Estimated by a model fitted to DFT

## zincblende zinc sulfide, Seᵢ migration, net charge 0
estimated r²SCAN results
migration barrier: 0.75 eV

## zincblende gallium arsenide, Nbᵢ migration, singly positive
ML-estimated r²SCAN results
migration barrier: 1.46 eV

## rocksalt magnesium oxide, Agᵢ migration, doubly positive
ML-predicted HSE06 results
migration barrier: 0.83 eV

## wurtzite aluminum nitride, Reᵢ migration, singly positive
estimated HSE06 results
migration barrier: 2.2 eV

## SiC [P63mc], Lu migration by the vacancy mechanism, 4H, on C's site, paired with a vacancy of C, charge -1
surrogate HSE06 results
migration barrier: 4.79 eV

## Y2O3 [Ia-3], P migration by the interstitial mechanism, bixbyite, charge -1
ML-predicted r²SCAN results
migration barrier: 1.39 eV

## WSe2 [P63/mmc], Pd migration by the interstitial mechanism, bulk 2H, charge 0
ML-r²SCAN results
migration barrier: 1.02 eV

## GaP [F-43m], Hf migration by the vacancy mechanism, zinc-blende, on Ga's site, paired with a vacancy of Ga, charge -2
ML-r²SCAN results
migration barrier: 2.12 eV

## fluorite-type calcium fluoride, Snᵢ migration, net charge 0
ML-estimated r²SCAN results
migration barrier: 0.82 eV

## orthorhombic yttrium fluoride, Coᵢ migration, singly positive
estimated r²SCAN results
migration barrier: 1.27 eV

## zincblende cadmium telluride, Geᵢ migration, net charge +4
ML-predicted r²SCAN results
migration barrier: 1.37 eV

## bixbyite scandium oxide, Cuᵢ migration, doubly positive
estimated r²SCAN results
migration barrier: 1.11 eV

## β-gallium oxide, Va_O-mediated C_O diffusion, doubly negative
ML-predicted r²SCAN results
migration barrier: 3.84 eV

## polar orthorhombic hafnium oxide, Sᵢ migration, net charge 0
surrogate r²SCAN results
migration barrier: 0.86 eV

## La2O3 [P-3m1], Ga migration by the interstitial mechanism, hexagonal, charge -1
ML-HSE06 results
migration barrier: 0.86 eV

## rutile germanium dioxide, Wᵢ migration, net charge 0
surrogate r²SCAN results
migration barrier: 1.82 eV

## rutile tin dioxide, Inᵢ migration, singly positive
estimated r²SCAN results
migration barrier: 0.74 eV

## zincblende zinc selenide, Va_Zn-mediated In_Zn diffusion, singly negative
surrogate r²SCAN results
migration barrier: 1.55 eV

## Al2O3 [C2/m], Ta migration by the vacancy mechanism, θ-phase, on Al's site, paired with a vacancy of Al, charge -1
estimated r²SCAN results
migration barrier: 2.75 eV

## diamond-cubic silicon, Va_Si-mediated Be_Si diffusion, singly negative
ML-predicted HSE06 results
migration barrier: 1.45 eV

## ZnO [P63mc], Si migration by the interstitial mechanism, wurtzite, charge +2
ML-predicted HSE06 results
migration barrier: 1.07 eV

## orthorhombic nickel monosilicide, Va_Si-mediated H_Si diffusion
surrogate r²SCAN results
migration barrier: 1.02 eV

## zincblende indium phosphide, Va_P-mediated C_P diffusion, net charge 0
ML-predicted r²SCAN results
migration barrier: 2.23 eV

## orthorhombic disilicon dinitride oxide, Bᵢ migration, singly positive
surrogate HSE06 results
migration barrier: 1.55 eV